Estimates, from a fitted model

Columns: ML-estimated static dielectric constant ε(0); ML-estimated thermal conductivity λ [W/m·K]; ML-estimated Debye temperature Θ_D [K]
Ba5Nb4S15 | 42.0, 0.59, 250
Pb0.9Sr0.1O | 22.2, 1.45, 170
NdNbSnO6 | 22.1, 3.04, 440
orthorhombic TeBr6 [Pnma] | 6.0, 0.74, 110
BeFeGeO4(OH) | 10.4, 5.4, 580
BaSr2Ge3Se3O15 | 9.3, 1.91, 350
BiMgO3 | 21.4, 3.28, 390
tetragonal Gd1.6Tm0.4CuO4 [I4/mmm] | 18.3, 5.1, 390